Machine-learning estimates, not calculations

Within surrogate r2SCAN+rVV10, I41/amd Sn(101) on F-43m ScNiSb(110) (remark: this method failed a lab check: work of separation) is found to have a W_sep of 1.54 J/m^2.
a film of Co2MnGe (100) (Fm-3m) on Zr3O (10-11) (R-3c) was studied in surrogate r2SCAN+rVV10, where its W_sep equals 4.39 J/m^2.
Within surrogate r2SCAN+rVV10, a film of NiS (11-20) (R3m) on BaMoO3 (110) (Pm-3m) is found to have a W_sep of 1.41 J/m^2.
Within surrogate r2SCAN+rVV10, a film of YZn (111) (Pm-3m) on LaPt2 (111) (Fd-3m) is found to have a W_sep of 2.68 J/m^2.
a film of FeNi (001) (P4/mmm) on Ti8Se3 (001) (C2/m) was studied in surrogate r2SCAN+rVV10, where its W_sep equals 3.45 J/m^2.
Within surrogate r2SCAN+rVV10, a film of HfB2 (0001) (P6/mmm) on Ir (110) (Fm-3m) is found to have a W_sep of 6.83 J/m^2.
Pm-3m HfIr3(100) on P6/mmm YSi2(10-11) was studied in surrogate r2SCAN+rVV10, where its W_sep equals 4.81 J/m^2.
Within surrogate r2SCAN+rVV10, C2/m Ti8Se3(001) on Cmcm HfGe2(021) is found to have a W_sep of 2.59 J/m^2.
a film of BaNbO3 (111) (Pm-3m) on ScRh3 (111) (Pm-3m) was studied in surrogate r2SCAN+rVV10, where its W_sep equals 4.5 J/m^2.
Within surrogate r2SCAN+rVV10, a film of Co (100) (Fm-3m) on Na (111) (Im-3m) is found to have a W_sep of 1.42 J/m^2.
P63/mmc LiO(10-12) on F-43m CdTe(100) was studied in surrogate r2SCAN+rVV10, where its W_sep equals 0.96 J/m^2.
I4/mmm In(001) on P4/mmm FePt(100) was studied in surrogate r2SCAN+rVV10, where its W_sep equals 2.88 J/m^2.
Within surrogate r2SCAN+rVV10, a film of Ti2GaN (0001) (P63/mmc) on Tb (0001) (P63/mmc) is found to have a W_sep of 3.05 J/m^2.
Within surrogate r2SCAN+rVV10, a film of ZrGeTe4 (010) (Cmc21) on Cu3NbS4 (110) (P-43m) is found to have a W_sep of 0.44 J/m^2.
NiAl(110) on Bi2O3(−101) (bismite structure) was studied in surrogate r2SCAN+rVV10 (remark: this method failed a lab check: a work of adhesion's change between two substrates), where its W_sep equals 1.06 J/m^2.
Within surrogate r2SCAN+rVV10, a film of Ca (110) (Fm-3m) on AlInN2 (010) (Pmc21) [wurtzite (10-10)] (remark: this method failed a lab check: work of separation) is found to have a W_sep of 2.61 J/m^2.
Imma BaAg2(011) on P63/mmc SrAgP(10-10) was studied in surrogate r2SCAN+rVV10 (remark: this method failed a lab check: work of separation), where its W_sep equals 0.94 J/m^2.
P42/mnm CrO2(110) on Pm-3n V3Sn(110) was studied in surrogate r2SCAN+rVV10, where its W_sep equals 4.9 J/m^2.
a film of MnPS3 (001) (C2/m) on 6H SiC (0001)B was studied in surrogate r2SCAN+rVV10, where its W_sep equals 0.84 J/m^2.
a film of HfRu (110) (Pm-3m) on CdUO4 (010) (Cmmm) was studied in surrogate r2SCAN+rVV10 (remark: this method failed a lab check: work of separation), where its W_sep equals 2.49 J/m^2.
Within surrogate r2SCAN+rVV10, a film of Ag2F (10-10) (P-3m1) on Rb2P3 (001) (Fmmm) (remark: this method failed a lab check: work of separation) is found to have a W_sep of 0.61 J/m^2.
Within surrogate r2SCAN+rVV10, Pnma Ca2Ge(011) on P42/mnm MgF2(100) is found to have a W_sep of 0.58 J/m^2.
P-3m1 SnSe2(0001) on R3m Ga3PO7(11-20) was studied in surrogate r2SCAN+rVV10, where its W_sep equals 0.4 J/m^2.
Within surrogate r2SCAN+rVV10, a film of Hf3Si2 (111) (P4/mbm) on Mo (111) (Im-3m) is found to have a W_sep of 4.4 J/m^2.